Estimated by a model fitted to DFT

AgScO<sub>2</sub> (01-12) on top of BaCl<sub>2</sub> (100) | surrogate r²SCAN+rVV10 | separation work 0.5 J/m²
Cu<sub>3</sub>Au (111) on top of AlP (111)B | surrogate r²SCAN+rVV10 (remark: this method failed a lab check: work of separation) | separation work 1.7 J/m²
MgO (001) covered by CuZn (110) | surrogate r²SCAN+rVV10 (remark: this method failed a lab check: a work of adhesion's change between two substrates) | ideal work of separation (W<sub>sep</sub>) 0.6 J/m²
trigonal GeO<sub>2</sub> (01-11) on top of AlN (10-10) | surrogate r²SCAN+rVV10 | separation work 1.7 J/m²
SrSb<sub>2</sub>O<sub>6</sub> (10-11) on top of trigonal La<sub>2</sub>O<sub>3</sub> (0001) | surrogate r²SCAN+rVV10 | separation work 1.5 J/m²
Immm Nb3B4(001) on Fm-3m TiC(100) | surrogate r²SCAN+rVV10 | separation work 3.5 J/m²
I-4 ZnAl2Se4(001) on Cmc21 Bi2GeO5(100) | surrogate r²SCAN+rVV10 | separation work 1.4 J/m²
Pt<sub>3</sub>Te<sub>4</sub> (0001) on top of LaNbO<sub>4</sub> (22-1) | surrogate r²SCAN+rVV10 (remark: this method failed a lab check: work of separation) | separation work 0.5 J/m²
WSi-terminated W<sub>5</sub>Si<sub>3</sub> (110) covered by Tl (0001) | surrogate r²SCAN+rVV10 (remark: this method has passed no lab check, and failed one on pairs that react) | ideal work of separation (W<sub>sep</sub>) 1.9 J/m²
NaRhO<sub>2</sub> (10-14) on top of PbTe (100) | surrogate r²SCAN+rVV10 | separation work 0.8 J/m²
ZrSi (010) on top of Li<sub>2</sub>CeP<sub>2</sub> (0001) | surrogate r²SCAN+rVV10 (remark: this method failed a lab check: work of separation) | separation work 0.7 J/m²
Sr-terminated SrHfO<sub>3</sub> (010) covered by Cu<sub>3</sub>Au (111) | surrogate r²SCAN+rVV10 (remark: this method failed a lab check: a work of adhesion's change between two substrates) | ideal work of separation (W<sub>sep</sub>) 1 J/m²
ErAs (100) on top of PaIr<sub>3</sub> (100) | surrogate r²SCAN+rVV10 | separation work 3.6 J/m²
Cu<sub>2</sub>ZnSiTe<sub>4</sub> (001) on top of BiInO<sub>3</sub> (110) | surrogate r²SCAN+rVV10 | separation work 0.7 J/m²
P21/c NdSe2(100) on I41/amd TaBO4(110) | surrogate r²SCAN+rVV10 | separation work 0.7 J/m²
ThNi<sub>2</sub> (10-10) on top of Sr (10-11) | surrogate r²SCAN+rVV10 | separation work 2.5 J/m²
Bi<sub>2</sub>Te<sub>3</sub> (0001) on top of CsAgO (110) | surrogate r²SCAN+rVV10 | separation work 0.3 J/m²
B-terminated MoB<sub>2</sub> (0001) covered by Sr (111) | surrogate r²SCAN+rVV10 (remark: this method has passed no lab check, and failed one on pairs that react) | ideal work of separation (W<sub>sep</sub>) 2.9 J/m²
Fm-3m AgBr(100) on P63/mmc BN(0001) | surrogate r²SCAN+rVV10 | separation work 0.4 J/m²
Y<sub>2</sub>C (0001) on top of Dy (10-11) | surrogate r²SCAN+rVV10 | separation work 1.8 J/m²
FePt (101) on top of LiPb (11-20) | surrogate r²SCAN+rVV10 | separation work 2.1 J/m²
TaSb<sub>2</sub> (10-1) on top of ZrGe<sub>2</sub> (010) | surrogate r²SCAN+rVV10 | separation work 1.6 J/m²
Be(0001) on ZrSiO4(100) (zircon structure) | surrogate r²SCAN+rVV10 (remark: this method failed a lab check: a work of adhesion's change between two substrates) | ideal work of separation (W<sub>sep</sub>) 0.8 J/m²
SmRh (110) on top of TaTe<sub>4</sub> (100) | surrogate r²SCAN+rVV10 | separation work 1.7 J/m²
Ti<sub>2</sub>O (0001) on top of B<sub>6</sub>P (0001) | surrogate r²SCAN+rVV10 (remark: this method failed a lab check: work of separation) | separation work 5.7 J/m²
P42/mnm GeO2(101) on Fm-3m K2Pt(111) | surrogate r²SCAN+rVV10 | separation work 0.7 J/m²
I4/mcm CuAl2(101) on P63/mmc NiSb(10-10) | surrogate r²SCAN+rVV10 | separation work 1.7 J/m²
Fm-3m ScB12(100) on Fm-3m MgS(100) | surrogate r²SCAN+rVV10 (remark: this method failed a lab check: work of separation) | separation work 1.1 J/m²
Mo<sub>2</sub>N (101) on top of Ni<sub>2</sub>In<sub>3</sub> (10-10) | surrogate r²SCAN+rVV10 | separation work 4.3 J/m²
Fm-3m Ir(100) on C2/m Pt3Si(10-1) | surrogate r²SCAN+rVV10 | separation work 4.3 J/m²
AlInN<sub>2</sub> (010) [wurtzite (10-10)] on top of RbAgO (110) | surrogate r²SCAN+rVV10 | separation work 1.1 J/m²
Fm-3m Rh2P(110) on Pm-3m MgAg(100) | surrogate r²SCAN+rVV10 | separation work 2.6 J/m²